{"formula": "monoclinic Ga₃Ti₂Si", "sg": "P2₁/c", "xc": "ML-DFT-r2SCAN", "width of the photon-energy range with hyperbolic dispersion [eV]": 0.00}